These calculated values have been blurred a little, so none is exact

compound & space group & case & theory & transition level above valence band (-1/-2) [eV] \\
\hline
4H-SiC & P63mc & Mg on Si's site next to Si on C's site & approximate HSE06 & 2.59 \\